Rough figures, taken from calculations and perturbed at random

InGaAs2 in P-4m2, Fe migration by the interstitial mechanism, ordered zinc-blende, charge +2, unpaired electrons: 4 by approximate r2SCAN meta-GGA (remark: The search reached its limit of time before it had tried every likely hop, so a lower path is likelier than usual) => migration barrier in the (0 0 1) plane 0.75 eV
wurtzite beryllium oxide in P63mc, no. 186, C–vacancy pair moving on the O sublattice, doubly negative by approximate r2SCAN meta-GGA (remark: At the highest saddle the closed shell isn't the lowest electronic state) => migration barrier in the (0 0 1) plane 5.42 eV
zinc-blende ZnTe in F-43m, no. 216, Si–vacancy pair moving on the Zn sublattice, net charge 0 by approximate HSE06 hybrid DFT => energy barrier for three-dimensional migration 2.22 eV
zinc-blende indium phosphide in F-43m, no. 216, Ti diffusing interstitially, net charge +4 by approximate HSE06 hybrid DFT => energy barrier for three-dimensional migration 2.27 eV
α-quartz germanium dioxide in P3121, no. 152, N diffusing interstitially, triply positive by approximate HSE06 hybrid DFT => migration barrier along [0 0 1] 0.9 eV
fcc gold in Fm-3m, no. 225, N diffusing interstitially by approximate r2SCAN meta-GGA => energy barrier for three-dimensional migration 0.55 eV
diamond-cubic silicon in Fd-3m, no. 227, Sb diffusing interstitially, singly positive by approximate r2SCAN meta-GGA (remark: In r2SCAN a form with the displaced host atom further from the guest, or the host further rearranged, lies up to 0.3 eV below the lowest compact form) => energy barrier for three-dimensional migration 0.89 eV
rock-salt magnesium oxide in Fm-3m, no. 225, Pd diffusing interstitially, doubly positive by approximate r2SCAN meta-GGA => energy barrier for three-dimensional migration 1.08 eV